Task: estimate the ML-r²SCAN result for amorphous Ti56Ga44 oxide (remark: a learned potential made the glass).
Answer: static dielectric constant ε_0 20.0

Task: estimate the ML-r²SCAN result for Hf0.56B0.09C0.18N0.17 glass (density 2.835 g/cm³) (remark: a learned potential made the glass).
Answer: static dielectric constant ε_0 16.7

Q: What does ML-r²SCAN give for amorphous Sn85Al15 oxide (remark: a learned potential made the glass)?
A: The static dielectric constant ε_0 is 14.0.

Q: What does ML-r²SCAN give for amorphous B46Si27Ta27 oxide (remark: a learned potential made the glass)?
A: The static dielectric constant ε_0 is 6.61.

Task: estimate the ML-r²SCAN result for amorphous Ge18Sb18Pb7Se57 (remark: a learned potential made the glass).
Answer: static dielectric constant ε_0 19.8

Task: estimate the ML-r²SCAN result for amorphous La91Nb9 oxide (remark: a learned potential made the glass).
Answer: static dielectric constant ε_0 26.7

Q: What does ML-r²SCAN give for ZrAlOxNy glass (Zr:Al = 59:41, O:N = 50:50) (remark: a learned potential made the glass)?
A: The static dielectric constant ε_0 is 21.4.

Q: What does ML-r²SCAN give for Hf0.61Ti0.29Si0.1O2 glass (remark: a learned potential made the glass)?
A: The static dielectric constant ε_0 is 19.0.

Q: What does ML-r²SCAN give for amorphous Hf65Mg23Ti12 oxynitride with 31% N (remark: a learned potential made the glass)?
A: The static dielectric constant ε_0 is 21.6.

Task: estimate the ML-r²SCAN result for amorphous Fe48Si37Al15 oxide (remark: a learned potential made the glass).
Answer: static dielectric constant ε_0 7.8

Task: estimate the ML-r²SCAN result for Ti0.49Al0.38Ba0.13O1.68 glass (remark: a learned potential made the glass).
Answer: static dielectric constant ε_0 16.2

Q: What does ML-r²SCAN give for Hf0.75Zr0.15Nb0.1O2.05 glass (remark: a learned potential made the glass)?
A: The static dielectric constant ε_0 is 20.5.

Task: estimate the ML-r²SCAN result for Ga0.26As0.16Te0.58 glass (remark: a learned potential made the glass).
Answer: static dielectric constant ε_0 19.0

Q: What does ML-r²SCAN give for amorphous Fe74Ba9Hf9Zn8 oxide (remark: a learned potential made the glass)?
A: The static dielectric constant ε_0 is 15.1.

Task: estimate the ML-r²SCAN result for amorphous Zn42In33Sn25 oxide (remark: a learned potential made the glass).
Answer: static dielectric constant ε_0 15.1

Task: estimate the ML-r²SCAN result for Hf0.57Ti0.31Nb0.12O2.06 glass (remark: a learned potential made the glass).
Answer: static dielectric constant ε_0 22.3

Q: What does ML-r²SCAN give for amorphous Pb78Ba22 oxide (remark: a learned potential made the glass)?
A: The static dielectric constant ε_0 is 16.6.

Q: What does ML-r²SCAN give for SiLaAlOxNy glass (Si:La:Al = 39:35:26, O:N = 86:14) (remark: a learned potential made the glass)?
A: The static dielectric constant ε_0 is 13.2.

Task: estimate the ML-r²SCAN result for Sc0.79La0.21O1.5 glass (remark: a learned potential made the glass).
Answer: static dielectric constant ε_0 22.0

Q: What does ML-r²SCAN give for BCaSiOxNy glass (B:Ca:Si = 79:11:10, O:N = 76:24) (remark: a learned potential made the glass)?
A: The static dielectric constant ε_0 is 5.31.

Q: What does ML-r²SCAN give for SiZrOxNy glass (Si:Zr = 83:17, O:N = 74:26) (remark: a learned potential made the glass)?
A: The static dielectric constant ε_0 is 6.89.

Q: What does ML-r²SCAN give for amorphous Zn54W21Ba19In6 oxide (remark: a learned potential made the glass)?
A: The static dielectric constant ε_0 is 13.4.

Q: What does ML-r²SCAN give for NaSrHfZrOxNy glass (Na:Sr:Hf:Zr = 40:27:24:9, O:N = 78:22) (remark: a learned potential made the glass)?
A: The static dielectric constant ε_0 is 13.8.

Q: What does ML-r²SCAN give for amorphous B21S79 (remark: a learned potential made the glass)?
A: The static dielectric constant ε_0 is 5.00.

Task: estimate the ML-r²SCAN result for Ga0.56Zn0.29H0.15 glass (density 2.377 g/cm³) (remark: a learned potential made the glass).
Answer: static dielectric constant ε_0 19.8

Q: What does ML-r²SCAN give for amorphous Si78Al17P5 oxide (remark: a learned potential made the glass)?
A: The static dielectric constant ε_0 is 4.15.

Task: estimate the ML-r²SCAN result for Ge0.3Se0.51S0.19 glass (remark: a learned potential made the glass).
Answer: static dielectric constant ε_0 7.16

Q: What does ML-r²SCAN give for amorphous Al48Ge24Te28 (remark: a learned potential made the glass)?
A: The static dielectric constant ε_0 is 15.8.

Q: What does ML-r²SCAN give for Si0.74B0.21Al0.05O1.87 glass (remark: a learned potential made the glass)?
A: The static dielectric constant ε_0 is 3.76.

Q: What does ML-r²SCAN give for Al0.45Te0.35S0.2 glass (remark: a learned potential made the glass)?
A: The static dielectric constant ε_0 is 11.5.

Q: What does ML-r²SCAN give for Al0.83P0.17O1.67 glass (remark: a learned potential made the glass)?
A: The static dielectric constant ε_0 is 7.22.

Q: What does ML-r²SCAN give for amorphous Ge61Ga34Mo5 oxide (remark: a learned potential made the glass)?
A: The static dielectric constant ε_0 is 7.8.